In Cs₂IrBr₆ the ML-estimated melting point is 650 K at room temperature.